Machine-learning estimates, not calculations

[estimated HSE06] monoclinic HfO2, C on Hf's site next to Li on Hf's site: binding energy associated with C_Hf(0) + Li_Hf(0) → C_Hf–Li_Hf(0) = 1.5 eV
[ML-HSE06] SiC (P63mc), Zr on the Si site paired with a Si vacancy, q = +2, 4H: hopping barrier for long-range diffusion = 4.86 eV
[estimated HSE06] monoclinic Ga2O3, As on Ga's site next to Ti on Ga's site: complex binding energy for total charge 0 = 0.05 eV
[estimated HSE06] theta-Al2O3 (C2/m), 1NN complex of the La_Al substitutional defect with the Ni_Al substitutional defect (remark: shallow levels aren't counted): ε(-1/-2) above the valence band maximum = 5.94 eV
[estimated r2SCAN] fcc Ni, vacancy-mediated S_Ni (V_Ni partner): long-range migration barrier = 1.1 eV
[estimated r2SCAN] ZnTe (F-43m), interstitially diffusing N in charge state +1, zinc-blende: rate-limiting migration barrier = 0.81 eV
[surrogate HSE06] β-Si3N4, P on Si's site next to interstitial Cr: binding energy associated with P_Si(-1) + Cr_i(0) → P_Si–Cr_i(-1) = 2.54 eV
[ML-estimated HSE06] silicon, interstitial Cu atom immediately neighbouring a single Fe interstitial: binding energy of the neutral pair = 0.42 eV
[ML-predicted HSE06] bixbyite In2O3, Cd_In-Fe_i complex: binding energy (positive if they attract) (between neutral defects) = 2.58 eV
[estimated HSE06] alpha-quartz SiO2 (P3221), 1NN complex of Na at an interstitial site with an interstitial K atom: energy lowering upon pairing, K_i(-1) + Na_i(+1) → K_i–Na_i(0) = 1.94 eV
[ML-estimated r2SCAN] C (Fd-3m), mobile interstitial I carrying total charge +1, diamond-cubic: diffusion barrier = 6.11 eV
[ML-estimated HSE06] molybdenite (MoS2) (P63/mmc), W on Mo's site next to interstitial Cr: binding energy for all-neutral constituents = 0.06 eV